| formula | symmetry | functional | formation energy [eV per atom] |
|---|---|---|---|
| Ni2PTe2 | P63/mmc | ML-r²SCAN+rVV10 | -0.28 |